Estimated by a model fitted to DFT

[ML-r²SCAN+rVV10] P63/mmc PdTe(0001) on Fm-3m SrCl2(111) (remark: this method failed a lab check: work of separation): work of separation per unit area = 0.38 J m⁻²
[ML-r²SCAN+rVV10] body-centered cubic Mo (100)/orthorhombic KCuO2 (010) (remark: this method failed a lab check: work of separation): work of separation per unit area = 0.31 J m⁻²
[ML-r²SCAN+rVV10] orthorhombic AlInN2 (010) [wurtzite (10-10)]/tetragonal CsN3 (101): work of separation per unit area = 0.67 J m⁻²
[ML-r²SCAN+rVV10] hexagonal MoS2 (0001)/tetragonal Ba2HfS4 (110): work of separation per unit area = 0.22 J m⁻²
[ML-r²SCAN+rVV10] cubic Co2MnGa (111)/orthorhombic Pd7Se4 (010): work of separation per unit area = 3.4 J m⁻²
[ML-r²SCAN+rVV10] P63/mmc Mg(10-11) on I4/mmm K2MgH4(001) (remark: this method failed a lab check: work of separation): work of separation per unit area = 0.32 J m⁻²
[ML-r²SCAN+rVV10] cubic Fe (111)/hexagonal Ta2GaC (0001): work of separation per unit area = 4.58 J m⁻²
[ML-r²SCAN+rVV10] hexagonal LaGa2 (10-12)/face-centered cubic Au (111): work of separation per unit area = 2.35 J m⁻²
[ML-r²SCAN+rVV10] rhombohedral IrF3 (10-14)/cubic PbSe (110): work of separation per unit area = 1.83 J m⁻²
[ML-r²SCAN+rVV10] film of Be (0001) on sinoite-type Si2N2O (110) (remark: this method failed its lab check): interface separation energy = 1.62 J m⁻²
[ML-r²SCAN+rVV10] tetragonal YB4 (001)/rhombohedral BaSiF6 (10-10) (remark: this method failed a lab check: work of separation): work of separation per unit area = 0.97 J m⁻²
[ML-r²SCAN+rVV10] monoclinic NbAs2 (20-1)/tetragonal TiAlN2 (001) [rock salt (100)]: work of separation per unit area = 2.08 J m⁻²
[ML-r²SCAN+rVV10] film of Ga (010) on C (110) (diamond type) (remark: this method failed its lab check): interface separation energy = 3.19 J m⁻²
[ML-r²SCAN+rVV10] hexagonal NbSe2 (0001)/cubic HoTe (100): work of separation per unit area = 1.14 J m⁻²
[ML-r²SCAN+rVV10] hexagonal VP (10-10)/TiAl3-type NbGa3 (101): work of separation per unit area = 2.44 J m⁻²
[ML-r²SCAN+rVV10] P-6m2 WC(10-10) on I41/amd Mg2NF(001) (remark: this method failed a lab check: work of separation): work of separation per unit area = 1.38 J m⁻²
[ML-r²SCAN+rVV10] Amm2 BaTiO3(010) on P2/c GdTaO4(001): work of separation per unit area = 1.62 J m⁻²
[ML-r²SCAN+rVV10] I4/mcm Hf2Si(211) on Im-3m Cr(100): work of separation per unit area = 3.18 J m⁻²
[ML-r²SCAN+rVV10] orthorhombic PtGe2 (010)/cubic KBr (100) (remark: this method failed a lab check: work of separation): work of separation per unit area = 0.29 J m⁻²
[ML-r²SCAN+rVV10] matlockite-type CaHBr (001)/orthorhombic Bi2GeO5 (110): work of separation per unit area = 0.16 J m⁻²
[ML-r²SCAN+rVV10] tetragonal MoB (001)/hexagonal TaB2 (10-12): work of separation per unit area = 4.55 J m⁻²
[ML-r²SCAN+rVV10] tetragonal YSi2 (001)/NaCl-type InTe (111): work of separation per unit area = 1.07 J m⁻²
[ML-r²SCAN+rVV10] I41md NbAs(001) on Pm-3n Nb3Au(100): work of separation per unit area = 4.25 J m⁻²
[ML-r²SCAN+rVV10] rhombohedral Ni3S2 (01-12)/orthorhombic Zr3AlN (001): work of separation per unit area = 2.83 J m⁻²